According to ML-r2SCAN+rVV10 shifted to the HSE06 gap, K2OsOCl5 (P63/m) has an ideal solar cell efficiency for a 0.5 μm thick absorber with direct absorption only of 10.7 %.